Estimates for ideal, clean interfaces

## P4/mmm NbIr(101) on P6222 NbGe2(10-11)
ML-predicted r2SCAN+rVV10 results
work of separation: 3.55 J/m²